Estimates from a network trained on simulations

When hexagonal titanium monoselenide (10-10) deposited on indium monoselenide (0001) [P-6m2] is calculated with ML-r2SCAN+rVV10 with HSE06 band edges (remark: this method failed a lab check), the Schottky barrier height for electrons is -0.25 eV.
When Gd3YO6 in Cmc21 is calculated with ML-HSE06, on the structure from r2SCAN, the optical dielectric constant is 3.90.
We ran ML-r2SCAN+U on Cu5ZnRh6O13 in P3m1 and found that its bulk modulus B_0 is 182 GPa.
We ran ML-r²SCAN on the Er5Re2Cu8Al5 (102) surface in I4/mmm and found that its work function Φ is 3.71 eV.
When the interface between ruthenium(0001) and Nb-terminated Nb2AlC(0001) is calculated with ML-r2SCAN+rVV10 (remark: this method failed a lab check), the W_sep is 5.89 J/m².
When the Na2Sc5Te6 (0001) surface in R-3m is calculated with ML-r2SCAN+rVV10, the E_surf is 0.40 J/m².
When Ta4AlC2S in P-6m2 is calculated with ML-r²SCAN, the formation energy from the elements is -0.68 eV/atom.
When a Cd monovacancy (VCd) in Mg2CdAs2 in Pmma is calculated with ML-HSE06 (remark: further charges may be stable), the (-1/0) level relative to the valence band maximum is 0.02 eV.
When K2Ti4O9 (potassium tetratitanate) in C2/c is calculated with ML-r2SCAN+U, the estimated band gap E_g is 3.69 eV.
We ran ML-r²SCAN on HfTiV2Ga2 in I4mm and found that its plasma frequency is 2.61 eV.
We ran ML-r2SCAN+rVV10 on the interface between bismuth(0001) and lanthanum indate (100) (remark: this method failed a lab check) and found that its W_sep is 0.47 J/m².
We ran ML-r²SCAN on CuZn2AlS4 in I-42m and found that its shear modulus is 36.6 GPa.
When NiHAgO3·2H2O in P21/c is calculated with ML-r2SCAN+rVV10, the CBM effective mass is 0.80 m_e.
We ran ML-r²SCAN on La9Mg8InIr5Pt3 in Cm and found that its estimated band gap E_g is 0.00 eV.
We ran ML-r2SCAN, averaged at 300 K, over all directions on SrCa2Al6Si3S18 in P1 and found that its average hole effective mass is 5.0 m_e.
We ran ML-r2SCAN+rVV10 on La–Hf–Bi–Ta–O glass (21.5 at.% La, 7.1 at.% Hf, 4.8 at.% Bi, 3.7 at.% Ta and 62.9 at.% O) (remark: a learned potential made the glass) and found that its modulus of elasticity is 84 GPa.
When CaGa2P2 in R-3m is calculated with ML-r2SCAN+rVV10, the estimated band gap E_g is 0.28 eV.
When Cs6Li8Si3As2O18 in P-1 is calculated with ML-r²SCAN, the estimated band gap E_g is 4.46 eV.
When a-SiO2/a-HfO2 (oxide layer: 50% Ce + 50% V) is calculated with ML-r²SCAN (remark: a learned potential made the glass; this method failed a lab check; the HfO2 is largely crystalline), the threshold voltage shift ΔV_th is -0.439 V.
When Pb(001) on Ta2O5(111) (B-type pentoxide structure) is calculated with ML-r2SCAN+rVV10 with HSE06 band edges, the Schottky barrier height for electrons is 0.87 eV.
We ran ML-r2SCAN+rVV10 on 2L-PbSb2S4 (remark: this method failed a lab check) and found that its work of separation W_sep is 0.290 J/m².
We ran ML-r²SCAN on a neutral Te monovacancy (VTe) in Sr3Fe2TeO9 in P-3m1 (Te-rich growth conditions) and found that its defect formation enthalpy ΔH_f is 8.96 eV.
When Si–Y–O glass (29.6 at.% Si, 4.4 at.% Y and 65.9 at.% O) is calculated with ML-HSE06 (remark: a learned potential made the glass), the estimated electronic band gap taking tail states into account is 6.09 eV.
We ran ML-HSEsol on Mg8Sn8Sb15P in C2 and found that its estimated band gap E_g is 0.97 eV.